Estimated by a model fitted to DFT

crystal & theory & remark & work of separation [J/m²] \\
\hline
AlTaO$_4$(010) (Pbcn) with a Pt$_5$Se$_4$(001) (P2$_1$/c) overlayer & ML-r2SCAN+rVV10 & this method failed a lab check: work of separation & 0.51 \\
Pnma HfSi(001) on Ibam Ba2ZnBi2(010) & ML-r2SCAN+rVV10 & this method failed a lab check: work of separation & 0.95 \\
Pm-3m VIr3(110) on Im-3m Na(100) & ML-r2SCAN+rVV10 & - & 2 \\
Fm-3m Rh(111) on I-42d AgAlTe2(103) & ML-r2SCAN+rVV10 & this method failed a lab check: work of separation & 2.37 \\
Ca$_4$As$_2$O(001) (I4/mmm) with a NbSe$_3$(001) (P2$_1$/m) overlayer & ML-r2SCAN+rVV10 & this method failed a lab check: work of separation & 0.74 \\
PbTe(110) (Fm$\bar{3}$m) with a Pt$_3$Si(10$\bar{1}$) (C2/m) overlayer & ML-r2SCAN+rVV10 & this method failed a lab check: work of separation & 1.3 \\
Ni$_3$N(0001) (P6$_3$22) with a ThIr$_5$(0001) (P6/mmm) overlayer & ML-r2SCAN+rVV10 & - & 5.01 \\
AlN(11$\bar{2}$0) (P6$_3$mc) with a Cs$_2$S(100) (Pnma) overlayer & ML-r2SCAN+rVV10 & - & 0.46 \\
F-43m InP(111)B on P3121 Se(10-10) & ML-r2SCAN+rVV10 & - & 0.85 \\
BaHfN$_2$(001) (P4/nmm) with a SrHfO$_3$(101) (Pnma) overlayer & ML-r2SCAN+rVV10 & - & 2.81 \\
ZnCN$_2$(110) (I$\bar{4}$2d) with a Cr$_2$AlC(10$\bar{1}$0) (P6$_3$/mmc) overlayer & ML-r2SCAN+rVV10 & this method failed a lab check: work of separation & 0.99 \\
P63/mmc Tm(0001) on P63/mmc Nb2GaC(0001) & ML-r2SCAN+rVV10 & - & 3.62 \\
Pnma Sr3GeO(100) on Cmc21 BaZnF4(010) & ML-r2SCAN+rVV10 & - & 0.76 \\
SnO(001) (P4/nmm) with a Sm$_2$O$_2$Se(01$\bar{1}$1) (P$\bar{3}$m1) overlayer & ML-r2SCAN+rVV10 & - & 0.33 \\
SrSn(001) (Cmcm) with a TaC(100) (Fm$\bar{3}$m) overlayer & ML-r2SCAN+rVV10 & - & 1.07 \\
AgYTe$_2$(001) (P$\bar{4}$2$_1$m) with an IrO$_2$(110) (P4$_2$/mnm) overlayer & ML-r2SCAN+rVV10 & this method failed a lab check: work of separation & 1.76 \\
P-3m1 NiTe2(0001) on Pm-3m ZrRh3(110) & ML-r2SCAN+rVV10 & - & 2.57 \\
Mg$_2$Sn(111) (Fm$\bar{3}$m) with a Ti$_2$O$_3$(11$\bar{2}$0) (R$\bar{3}$c) overlayer & ML-r2SCAN+rVV10 & this method failed a lab check: work of separation & 0.78 \\
TaN(11$\bar{2}$0) (P$\bar{6}$2m) with a RuO$_2$(100) (P4$_2$/mnm) overlayer & ML-r2SCAN+rVV10 & - & 2.06 \\
RbHoSe$_2$(10$\bar{1}$4) (R$\bar{3}$m) with a LaBr$_3$(10$\bar{1}$0) (P6$_3$/m) overlayer & ML-r2SCAN+rVV10 & - & 0.37 \\
ZnSnSb$_2$(110) (I$\bar{4}$2d) with a CdZnTe$_2$(112) (P$\bar{4}$m2) [zincblende (110)] overlayer & ML-r2SCAN+rVV10 & - & 1.01 \\
R-3m BaTiF6(11-20) on I4/mmm Rb2HgO2(101) & ML-r2SCAN+rVV10 & - & 0.18 \\
orthorhombic Ag2BaSnSe4 (001) on a cubic LiCl (100) substrate & ML-r2SCAN+rVV10 & - & 0.3 \\
CoGa$_3$(001) (P4$_2$/mnm) with a Co(100) (Fm$\bar{3}$m) overlayer & ML-r2SCAN+rVV10 & - & 3.37 \\
Bi$_2$Se$_3$(0001) (R$\bar{3}$m) with a Fe$_3$Si(111) (Fm$\bar{3}$m) overlayer & ML-r2SCAN+rVV10 & this method failed a lab check: work of separation & 1.99 \\
LaLuO$_3$(001) (Pnma) with a Mg$_2$GeO$_4$(110) (Fd$\bar{3}$m) overlayer & ML-r2SCAN+rVV10 & - & 2.83 \\
HfS$_3$(001) (P2$_1$/m) with an InTaO$_4$(110) (P2/c) overlayer & ML-r2SCAN+rVV10 & - & 0.36 \\
Im-3m Fe(110) on Fm-3m Rh(110) & ML-r2SCAN+rVV10 & - & 4.62 \\
I4/mmm In(001) on Pbcn Rh2O3(100) & ML-r2SCAN+rVV10 & this method failed a lab check: work of separation & 2.06 \\
Au(100) (Fm$\bar{3}$m) with a HoS(100) (Fm$\bar{3}$m) overlayer & ML-r2SCAN+rVV10 & - & 2.01 \\
interface between Ta(110) and Ta$_2$Si(101) (CuAl2 structure) & ML-r2SCAN+rVV10 & this method has passed no lab check, and failed one on pairs that react & 4.43 \\
SrMg(110) (Pm$\bar{3}$m) with a Mo$_2$GaC(0001) (P6$_3$/mmc) overlayer & ML-r2SCAN+rVV10 & - & 2.38 \\